NdLu3Ti4O14 [R32] was studied in ML-r2SCAN+SOC, where its spin-splitting parameter α of the valence band equals 0.0801 eV Å. Within ML-r2SCAN+SOC, Rb$_{2}$CTeSe$_{2}$ [#12] is found to have a spin-splitting parameter α of the valence band of 0.0000 eV Å. TaOF$_{3}$ (tantalum oxytrifluoride) [#136] was studied in ML-r2SCAN+SOC, where its spin-splitting parameter α of the valence band equals 0.0000 eV Å. Within ML-r2SCAN+SOC, Ac2YNpO6 [Cmce] is found to have a spin-splitting parameter α of the valence band of 0.0000 eV Å. K4SrGe3Se9 [P-1] was studied in ML-r2SCAN+SOC, where its spin-splitting parameter α of the valence band equals 0.0000 eV Å. MoGd$_{2}$O$_{5}$ [#83] was studied in ML-r2SCAN+SOC, where its spin-splitting parameter α of the valence band equals 0.0000 eV Å. Within ML-r2SCAN+SOC, Hf$_{2}$ON$_{2}$ [#73] is found to have a spin-splitting parameter α of the valence band of 0.0000 eV Å. Within ML-r2SCAN+SOC, AcK$_{3}$Br$_{6}$ [#14] is found to have a spin-splitting parameter α of the valence band of 0.0000 eV Å. Within ML-r2SCAN+SOC, Ba$_{2}$S$_{3}$O$_{8}$ [#2] is found to have a spin-splitting parameter α of the valence band of 0.0000 eV Å. C$_{10}$H$_{8}$N$_{8}$ [#2] was studied in ML-r2SCAN+SOC, where its spin-splitting parameter α of the valence band equals 0.0000 eV Å. Within ML-r2SCAN+SOC, CuCr2F8 [Pnnm] is found to have a spin-splitting parameter α of the valence band of 0.0000 eV Å. H$_{13}$C$_{10}$N$_{2}$O$_{2}$ [#81] was studied in ML-r2SCAN+SOC, where its spin-splitting parameter α of the valence band equals 0.0007 eV Å. InYCs$_{2}$Br$_{6}$ [#14] was studied in ML-r2SCAN+SOC, where its spin-splitting parameter α of the valence band equals 0.0000 eV Å. ScNaS$_{2}$ [#166] was studied in ML-r2SCAN+SOC, where its spin-splitting parameter α of the valence band equals 0.0000 eV Å. Within ML-r2SCAN+SOC, CaBaH$_{4}$ [#2] is found to have a spin-splitting parameter α of the valence band of 0.0000 eV Å. Within ML-r2SCAN+SOC, PH$_{3}$SeO$_{4}$F$_{6}$ [#2] is found to have a spin-splitting parameter α of the valence band of 0.0000 eV Å.